# Properties predicted by machine learning for possibly hypothetical materials (not calculations)

1. β-In0.5Ga1.5O3/β-In0.25Ga1.75O3 on β-Ga2O3(001): an ML model of a dielectric-dependent hybrid+SOC (remark: this method failed a lab check) CBO (β-In₀.₂₅Ga₁.₇₅O₃ − β-In₀.₅Ga₁.₅O₃) 0.2 eV